amorphous SiO2/HfO2 with an oxide layer of 75% Be and 25% Tc by ML-DFT (r2SCAN) (remark: a learned potential made the glass; this method failed a lab check; the HfO2 is largely crystalline) => threshold voltage shift -0.003 V
LiAgY2Te4 (Pc) by ML-r²SCAN+rVV10 => bulk modulus B0 42.4 GPa